{"compound": "Te3As8Os6S11", "space_group": "I41/amd", "method": "ML-r²SCAN shifted to the HSE06 gap + SOC", "onset of direct absorption at 10 per μm [eV]": 1.84}